ML-DFT (r2SCAN) predicts that silver metaphosphate (AgPO3) (Cm, #8) has an electronic permittivity of 3.0.
ML-DFT (r2SCAN) gives Ir and Ti on each other's sites in TiIrPdZn (I-4m2) (charge: 0) an energy to exchange two nearby atoms of 2.0 eV.
ML-DFT (r2SCAN) gives the RhTi4Te10(10-1) surface (C2/m, #12) a work function of 5.0 eV.
ML-DFT (r2SCAN) gives Tb3WO7 (Amm2, #38) (remark: without LO-TO splitting) a top optical phonon of 835 cm-1.
ML-r2SCAN+rVV10 gives the RbLi13ZnBi14Te30(010) surface (Cc, #9) (from the bulk band edges) an ionization energy of 5.2 eV.
ML-hybrid DFT (HSE06) predicts that Al5O6(AsO4) (P-1) has an estimated band gap of 5.4 eV.
ML-r2SCAN with HSE06 band edges gives Nb3Ge in contact with AlGaN2(000-1) (remark: this method failed a lab check) an electron barrier of 1.8 eV.
ML-HSE06+SOC gives In0.0625Al0.5Ga0.4375As0.875P0.125/GaAs, (001) orientation, at the in-plane lattice constant of GaAs (remark: this method failed a lab check) a hole barrier from the first layer into the second of -0.3 eV.